Machine-learning estimates, not calculations

| Formula | System | Functional | Result |
|---|---|---|---|
| polar orthorhombic HfO2 | nearest-neighbour pair of Nb on the Hf sublattice and an extra N atom between lattice sites | ML-estimated HSE06 | energy lowering upon pairing, Nb_Hf(-2) + N_i(-1) → Nb_Hf–N_i(-3) 0.28 eV |
| silicon | interstitial Si atom immediately neighbouring an interstitial Na atom | ML-estimated HSE06 | binding energy for all-neutral constituents 1.06 eV |